The numbers that follow are not calculations or measurements: all are machine-learned estimates of what the specified method would give. Some random noise has been added.

We report the ML-estimated r²SCAN relaxed film-substrate work of separation for Sn (100) on AlF3 (01-12) with 11.4 atoms of magnesium per square nanometre trapped beneath the film (remark: not checked against measurements) as about 0.5 J m-2.
Going by ML-estimated r²SCAN, the work of separation (relaxed separated slabs minus the joined interface, per unit area, with the impurity on its preferred side) for an interface holding hydrogen at 0.38 monolayer coverage between Ni (001) and Y2SiO5 (001) (remark: not checked against measurements) should be 1.0 J m-2.
Turning to Os (0001) bonded to C54-structured TiSi2 (010) with 8.6 oxygen atoms per square nanometre in between (remark: this method has passed no lab check, and failed one on pairs that react), the ML-estimated r2SCAN+rVV10 relaxed work of separation amounts to 2.17 J m-2.
Property: binding energy (positive if they attract) (between neutral defects); system: bismuth on the silicon site neighboring tin on the silicon site (BiSi–SnSi) in zinc-blende Si0.5Ge0.5 (ordered alloy); ML-estimated HSE06 value: about 0.5 eV.
Property: segregation energy per dopant atom; system: an extra silver atom between lattice sites at the Ge (111) face beneath a layer of NbO (remark: an idealized interface); ML-estimated r²SCAN value: -2.5 eV.
With the ML-estimated HSE06 functional, the association energy (neutral pair from neutral constituents, > 0 is attractive) for interstitial cobalt adjacent to interstitial platinum (Co_i–Pt_i) in zincblende Si0.5Ge0.5 (No. 216, ordered arrangement of the alloy atoms) works out to 0.59 eV.
